Estimates for ideal, clean interfaces

| crystal | theory | work of separation [J/m^2] |
|---|---|---|
| AlB2 (0001) on K (110) | ML-predicted r2SCAN+rVV10 | 1.3 |